A fitted model's guesses for known or invented materials (not calculations):

Calculations on a vacancy on the Nb sublattice in Nb3FeB2O12 [P21, No. 4] with ML-r2SCAN with HSE06 band edges (remark: further charges may be stable) yield an acceptor ionization energy (0/−) of 1.6 eV.

With ML-r2SCAN with HSE06 band edges, we obtain for Fe on the Zn site in MgZn2Se3 [Cc, No. 9] (remark: further charges may be stable) an acceptor ionization energy (0/−) of 2.8 eV.